# Predictions of a model fitted to DFT for possibly hypothetical materials

According to ML-r2SCAN meta-GGA, ZnSiTiOxNy glass (Zn:Si:Ti = 49:41:10, O:N = 44:56) (remark: a learned potential made the glass) has a static dielectric constant of 12.0.
According to ML-r2SCAN meta-GGA, Ga3FeS8 (space group Immm) has a plasma energy in r2SCAN of 1.20 eV.
According to ML-r2SCAN meta-GGA, Mg4Pt5Sb4 (space group R3m) has a formation energy of -0.71 eV per atom.
According to ML-r2SCAN+rVV10, the Cu (111)/Ra (100) interface (remark: this method failed a lab check) has a work of separation of 1.47 J/m².
At the ML-HSE06 + spin-orbit coupling level, the junction between Ge1−xSnx (x = 0.0625) and Si1−xGex (x = 0.40625), (110) orientation, at the in-plane lattice constant of Ge (remark: this method failed a lab check) shows an electron barrier from the first layer into the second of -0.12 eV.
At the ML-r2SCAN meta-GGA level, MgB9N (space group No. 166) shows a static dielectric constant of 13.9.
According to an ML model of a dielectric-dependent hybrid + spin-orbit coupling, Y0.5Bi0.5GaO3/KNb0.75Sb0.25O3 on LaScO3(001) (remark: this method failed a lab check) has an electron barrier from the first layer into the second of -1.71 eV.
At the ML-r2SCAN meta-GGA level, Si0.79Sr0.21O1.79 glass (remark: a learned potential made the glass) shows a predicted gap with tail states of 4.34 eV.
According to an ML model of a dielectric-dependent hybrid + spin-orbit coupling, the junction between KxNa1−xTaO3 (x = 0.5) and BaSnO3, (001) orientation, at the in-plane lattice constant of SrTiO3 (remark: this method failed a lab check) has an electron barrier from the first layer into the second of -0.49 eV.
At the ML-r2SCAN+D3 level, Ge35P10Se44Si11 glass (remark: a learned potential made the glass) shows a formation energy of -0.13 eV/atom.
According to ML-HSE06 + spin-orbit coupling, Ge/Zn0.4375Mg0.5625S on GaAs(001) (remark: this method failed a lab check) has a hole barrier from the first layer into the second of 2.42 eV.
According to ML-r2SCAN+rVV10, SiLaOxNy glass (Si:La = 95:5, O:N = 95:5) (remark: a learned potential made the glass) has a density of 2.50 g/cm³.
According to ML-r2SCAN+rVV10 with HSE06 band edges, Ti2InN (0001)/cubic CuI (111)A, lattice match 3 (remark: this method failed a lab check) has an electron barrier of 1.17 eV.
At the ML-r2SCAN meta-GGA level, CuY2SrO5 (space group No. 12) (300 K) shows an isotopically pure lattice thermal conductivity of 3.4 W/(m K).
At the ML-r2SCAN+D3 level, Ge16S15Se69 glass (remark: a learned potential made the glass) shows a formation energy of -0.05 eV/atom.
According to ML-r2SCAN meta-GGA, Ta0.57Ge0.31Al0.09Sn0.03O2.24 glass (remark: a learned potential made the glass) has a static dielectric constant of 12.5.
According to ML-r2SCAN+U, MnTaO4 (space group I41md) has a bulk modulus of 202 GPa.
At the ML-r2SCAN meta-GGA level, FeCo8Sn7F40 (space group C2) shows a bulk modulus of 43.7 GPa.
At the ML-r2SCAN, quasi-harmonic to first order level, scandium disilicide (space group No. 70) shows a mean linear thermal expansion at 300 K by r2SCAN of 11.5 10⁻⁶/K.
According to ML-r2SCAN meta-GGA, RhFeTi2 (space group No. 6) has a plasma frequency of 3.45 eV.
According to ML-r2SCAN meta-GGA, Mn6YBa2 (space group No. 191) has a shear modulus of 21.3 GPa.
According to ML-r2SCAN with HSE06's shift, Ge19Sb34Te47 glass (remark: a learned potential made the glass; this method failed a lab check) has a predicted Tauc gap of 0.45 eV.
According to ML-r2SCAN meta-GGA, dilute-limit Si incorporation in face-centered cubic gold has a heat of solution from its element of 0.98 eV.
According to ML-r2SCAN meta-GGA, non-crystalline B22Fe62Nb16 (remark: a learned potential made the glass) has a formation energy of 0.00 eV/atom.
According to ML-r2SCAN+rVV10, a (11-2) slab of Al11Si3B2 (space group No. 1) has a work function of 4.24 eV.
At the ML-HSE06 hybrid DFT level, As19Ge28Se21Te32 glass (remark: a learned potential made the glass) shows a predicted gap without tail states of 1.52 eV.
According to ML-r2SCAN+D3, As7S67Sb15Te11 glass (remark: a learned potential made the glass) has a formation energy of -0.02 eV/atom.
At the ML-r2SCAN+rVV10 level, Pd2ScSe4 (space group No. 164) shows a formation energy of -0.79 eV per atom.
According to ML-r2SCAN+rVV10, Zn0.48Bi0.23Hf0.18Sn0.11O1.405 glass (remark: a learned potential made the glass) has a formation energy of -2.04 eV/atom.
According to ML-r2SCAN meta-GGA, BiSF (space group No. 82) has a bulk modulus of 55 GPa.
According to ML-r2SCAN+rVV10, C6H8NHgO5 (space group No. 46) has a hole mass of 5.9 m_e.
According to ML-r2SCAN meta-GGA, Ba3La14Rb2O14 (space group No. 2) (remark: without LO-TO splitting) has a highest zone-center phonon of 405 cm⁻¹.